Surrogate-model predictions:

| crystal | symmetry | method | electronic polarisability [Å³ per formula unit] |
|---|---|---|---|
| barium zinc tantalate | P63/mmc, no. 194 | ML-DFT-HSE06 | 25.3 |
| Rb2RuF6 | P-3m1 | ML-DFT-HSE06 | 10.5 |